Compound, Space group, Functional, Absorptive part of the interband relative permittivity at 5 eV
La-Ag-Zn compound LaAg2Zn2, "P4/nmm, #129", ML-r2SCAN, 6.10